orthorhombic Al2TiO5(010) with a hexagonal NaO(10-10) overlayer
functional: ML-r2SCAN+rVV10 with HSE06 band edges
valence offset (film less substrate): 1.32 eV